Surrogate-model predictions

Compound, Method, Work of interfacial separation [J/m²]
bcc Na(110)/tetragonal HfSiS(001), estimated r2SCAN+rVV10, 0.7
orthorhombic Cu3Ge(001)/body-centered tetragonal In(110), estimated r2SCAN+rVV10, 1.7
hexagonal SrPd5(0001)/orthorhombic SrSn(001), estimated r2SCAN+rVV10, 2.7
rhombohedral SrZrN2(10-14)/tetragonal BaS3(001), estimated r2SCAN+rVV10, 0.9